Estimates for ideal, clean interfaces

Calculations on the ZrSi2-type HfGe2(010)/pyrite-type PdAs2(100) interface with ML-estimated r2SCAN+rVV10 yield an ideal work of separation of 2.27 J/m^2.
With ML-estimated r2SCAN+rVV10, we obtain for the bcc Nb(111)/hexagonal Ti2AlC(0001) interface an ideal work of separation of 3.83 J/m^2.
Calculations on the trigonal Co2AlSi2(01-11)/cubic SrTl(111) interface with ML-estimated r2SCAN+rVV10 yield an ideal work of separation of 1.7 J/m^2.
Calculations on the hexagonal Ti2InN(0001)/tetragonal YSi2(103) interface with ML-estimated r2SCAN+rVV10 yield an ideal work of separation of 3.53 J/m^2.
Calculations on the cubic CaS(100)/rhombohedral LiCoO2(10-14) interface with ML-estimated r2SCAN+rVV10 yield an ideal work of separation of 0.64 J/m^2.
Calculations on the anti-CdI2-structured Ta2C(01−12)–Al(111) interface with ML-estimated r2SCAN+rVV10 (remark: this method has passed no lab check, and failed one on pairs that react) yield an ideal work of separation of 3.44 J/m^2.
With ML-estimated r2SCAN+rVV10, we obtain for Fe(110) on TeO2(101) (paratellurite structure) (remark: this method failed a lab check: a work of adhesion's change between two substrates) an ideal work of separation of 1.8 J/m^2.
Calculations on the orthorhombic InGaN2(100) [wurtzite (11-20)]/orthorhombic In4Se3(100) interface with ML-estimated r2SCAN+rVV10 yield an ideal work of separation of 1.53 J/m^2.